Calculated results with some random noise added

4H-SiC (P63mc), Cl on C's site next to interstitial H
functional: approximate HSE06 hybrid DFT
pair binding energy (neutral pair from neutral constituents, positive if bound): 3.23 eV